Surrogate-model predictions

rutile SnO2, Cd on Sn's site next to F on O's site by estimated HSE06 => energy released by the reaction Cd_Sn(-2) + F_O(+1) → Cd_Sn–F_O(-1) 1.41 eV
wurtzite AlN, Cd on the Al sublattice adjacent to one Cl atom in place of a host N atom by ML-estimated HSE06 => binding energy of the complex formed via Cd_Al(-1) + Cl_N(+2) → Cd_Al–Cl_N(+1) 1.54 eV